Estimates, from a fitted model

Columns: ML-estimated bandgap [eV]; ML-estimated melting point [K]; ML-estimated linear thermal expansion coefficient [ppm/°C]; ML-estimated Debye temperature Θ_D [kelvin]
As2 La1 Na3: 1.02 1300 22.0 291
F4 O5 Pt2 Sr3: 2.36 1500 15.8 309
Bi9 O23 Rb3 Ti2 W2: 3.13 1200 11.2 258
As2 O11 Pb2 Ru2: 1.59 1200 8.9 327
As1 Ga1 Se4: 1.87 850 13.2 184
TlYb0.95Lu0.05S2: 1.70 1500 14.3 192
Cu4 Rb2 S9 Tb4: 1.93 1400 14.6 271
Ge6 H12 Ni6 O24: 4.07 1200 11.9 521
Ga0.9Al0.1P: 2.28 1600 5.1 443
Co1 Hf2 Li4 S6: 1.48 1400 16.3 332
cubic B0.05Al0.95Sb (F-43m): 1.45 1200 4.7 296
CuC0.99S0.99O0.99I0.01: 2.87 690 17.5 246
CdH4C3Se0.05S0.95N3Cl: 3.84 510 23.8 209
Pb0.98Bi0.02O2: 1.69 1400 4.6 303
NaYSe2: 3.23 1700 17.5 267
CsBi0.9Sb0.1Se2: 0.85 1000 23.4 144
ordered Mg0.875Hg0.125Te: 2.25 1300 4.9 180
Al2 O9 Ta1 Y2: 4.80 2100 7.4 560
Ce1 Cl6 Nb1 Se1: 2.22 890 21.6 193
P2 Te1: 1.21 820 12.8 237
Be0.6Mg0.4F2: 11.93 1000 11.6 538
Ce1.84Sm0.16AgSbS5: 1.47 1400 13.6 256
O4 Se3 V4: 0.30 1400 12.9 304
Mg0.75Ca0.25GeO3: 5.39 1600 8.4 586
F0.31O2.69W: 3.32 1500 7.4 361
Mo0.92PbW0.08O4: 3.52 1300 16.2 242
Er2 Mo3 S12: 1.74 1200 12.8 233
hexagonal In2Se1.6Te1.4 (P6_1): 1.42 1000 10.1 162
Br6 Hf1 Rb2: 3.97 1100 35.2 130
SrZn2Sb1.3P0.7: 0.35 1300 14.3 245
BiOBr0.4Cl0.6: 2.94 920 20.0 188
F3 Rb1 Sr1: 10.25 1400 22.0 295